At the ML-r2SCAN+rVV10 level, C3H4AgN3 [Pna21] shows a zero point energy of 193 meV/atom. According to ML-r2SCAN+rVV10, BaSrCuP2 [Cmc21] has a zero point energy of 29 meV/atom. According to ML-r2SCAN meta-GGA, YLiVTe₄ (yttrium lithium vanadium telluride) [No. 74] has a zero point energy of 25 meV/atom. At the ML-r2SCAN meta-GGA level, P3MnNi2 [Fd-3m] shows a zero point energy of 47 meV/atom. According to ML-r2SCAN+rVV10, K8Zr3Sn3Te12S5 [R3] has a zero point energy of 23 meV/atom. At the ML-r2SCAN+rVV10 level, MnNb₂Se₆ (manganese niobium selenide) [No. 7] shows a zero point energy of 32 meV/atom. According to ML-r2SCAN+rVV10, AsTe₂ [No. 5] has a zero point energy of 20 meV/atom. At the ML-r2SCAN meta-GGA level, Mg₂VBO₆ [No. 146] shows a zero point energy of 89 meV/atom. At the ML-r2SCAN meta-GGA level, the V-Ru compound VRu [No. 51] shows a zero point energy of 36 meV/atom. According to ML-r2SCAN meta-GGA, Ba2MgGa2N4 [C2/m] has a zero point energy of 53 meV/atom. According to ML-r2SCAN meta-GGA, the Ti-Al compound Ti₂Al₃ [No. 83] has a zero point energy of 48 meV/atom. According to ML-r2SCAN+U, Sr₂SiMoO₆ [No. 14] has a zero point energy of 68 meV/atom. According to ML-r2SCAN meta-GGA, Y₃NbS₇ (yttrium niobium sulfide) [No. 20] has a zero point energy of 38 meV/atom. According to ML-r2SCAN+rVV10, SrLaAuS₃ (strontium lanthanum gold sulfide) [No. 62] has a zero point energy of 28 meV/atom. At the ML-r2SCAN meta-GGA level, ZrGeN [P4/nmm] shows a zero point energy of 52 meV/atom. At the ML-r2SCAN meta-GGA level, BiMg₂O₂(AsO₄) [No. 62] shows a zero point energy of 70 meV/atom. At the ML-r2SCAN meta-GGA level, TiC₃ (titanium carbide) [No. 187] shows a zero point energy of 113 meV/atom. According to ML-r2SCAN meta-GGA, ScTaP (scandium tantalum phosphide) [No. 62] has a zero point energy of 43 meV/atom. At the ML-r2SCAN meta-GGA level, HoTaO4 [P2/c] shows a zero point energy of 67 meV/atom. At the ML-r2SCAN+U level, SrCr₂F₆ (strontium chromium fluoride) [No. 12] shows a zero point energy of 45 meV/atom. According to ML-r2SCAN+rVV10, SmSbTe₃ [No. 10] has a zero point energy of 17 meV/atom. According to ML-r2SCAN meta-GGA, NaZr2(AsO4)3 [R-3c] has a zero point energy of 73 meV/atom. At the ML-r2SCAN meta-GGA level, GePbSe [P213] shows a zero point energy of 20 meV/atom. At the ML-r2SCAN+rVV10 level, K₂LiSiHgSe₄ [No. 139] shows a zero point energy of 29 meV/atom.